# Surrogate-model predictions

At the ML model of a calculation of effective masses (r2SCAN on HSE06's structure, without spin-orbit coupling) level, Sr$_2$Cd(AsO$_4$)$_2$ [R$\bar{3}$m] shows an average hole effective mass of 3.3 m₀. According to ML-r2SCAN+rVV10, a film of trigonal BaMg$_2$P$_2$(10$\bar{1}$1) on orthorhombic La$_2$TiO$_5$(001) (remark: this method failed a lab check) has an ideal work of separation (W$_{sep}$) of 1.15 J/m2.